tetragonal TlS in #140
functional: ML-r2SCAN+rVV10
average phonon frequency: 128 cm-1

Mg4NiMn3O8 in R-3m
functional: ML-r2SCAN
average phonon frequency: 339 cm-1

monoclinic PdAuNpO6 in #15
functional: ML-r2SCAN
average phonon frequency: 340 cm-1

monoclinic NaLaO2 in #15
functional: ML-r2SCAN
average phonon frequency: 233 cm-1

hexagonal La6InCo3Ni4Sn2 in #187
functional: ML-r2SCAN
average phonon frequency: 112 cm-1

monoclinic ReIrO4 in #14
functional: ML-r2SCAN
average phonon frequency: 413 cm-1

trigonal AlGeO3 in #162
functional: ML-r2SCAN
average phonon frequency: 455 cm-1

monoclinic Lu6Si2Ge3C2O23 in #14
functional: ML-r2SCAN
average phonon frequency: 459 cm-1